At the ML-r2SCAN+rVV10 and r2SCAN level, In2Ag3BSe6 (C2) shows a m* (hole polaron) of 0.67 m_0.
At the ML-DFT (r2SCAN) level, Ag2CdSiSe2Te2 (Pm) shows a m* (hole polaron) of 0.67 m_0.
According to ML-r2SCAN+rVV10 and r2SCAN, W3Mo3S8O4 (C2/c) has a m* (hole polaron) of 1.27 m_0.
According to ML-r2SCAN+rVV10 and r2SCAN, MgCu2SiTe2S2 (Fmm2) has a m* (hole polaron) of 0.58 m_0.
At the ML-DFT (r2SCAN) level, Ca3La3B5Se15 (P6_3mc) shows a m* (hole polaron) of 1.56 m_0.
According to ML-DFT (r2SCAN), ZnInGaSe2Te2 (P1) has a m* (hole polaron) of 0.41 m_0.
At the ML-r2SCAN+U level, InCoO3 (R-3c) shows a m* (hole polaron) of 4.0 m_0.
At the ML-DFT (r2SCAN) level, BiGaPd2Hf2 (I-42d) shows a m* (hole polaron) of 0.71 m_0.
At the ML-DFT (r2SCAN) level, SnAl2Ca5Li5P9 (Pbam) shows a m* (hole polaron) of 0.69 m_0.
At the ML-r2SCAN+rVV10 and r2SCAN level, AlIn7P8 (F-43m) shows a m* (hole polaron) of 0.60 m_0.
According to ML-DFT (r2SCAN), Ca6PtO8 (Pbcm) has a m* (hole polaron) of 6.6 m_0.
According to ML-r2SCAN+rVV10 and r2SCAN, AgSm2CsSe4 (Cmcm) has a m* (hole polaron) of 0.86 m_0.